Estimates, from a fitted model

# ML-estimated cell parameter a [angstroms]; ML-estimated thermal conductivity [W/(m K)]; ML-estimated highest optical phonon frequency [cm⁻¹]
GdCo3.2Ni1.8 (P6/mmm): 5.028 23.6 319
cubic AsAuMg2 (Fm-3m): 6.56 17.1 243
rhombohedral KSe2Y (R-3m): 4.179 3.28 198
tetragonal Ca2Ge2O2Zn3 (I4/mmm): 3.983 12.8 439
hexagonal OSb4Ti (P6_3/m): 7.22 1.63 399
LaZrAsO (P4/nmm): 4.055 3.25 437
NdPd2Ge2 (I4/mmm): 4.291 20.8 245
cubic F2O12Sr3V4 (P4_332): 8.54 1.97 998
tetragonal Fe2O5SSr3 (P4/mmm): 4.089 3.12 664
tetragonal AlO9P2W (P4/ncc): 8.80 4.01 1270
cubic Zn0.28In2Cu0.72Se4 (Fd-3m): 8.90 1.76 237
tetragonal Bi2Nd4O (I4/mmm): 5.121 1.04 303
garnet-type Al2Ge3Mn3O12: 11.52 3.96 889
AgCu2SbS4 (P-42m): 5.508 1.47 340
CeFe1.7Ni0.3Si2 (I4/mmm): 4.309 3.45 419
PbAsN2I (I4/mmm): 6.52 1.58 862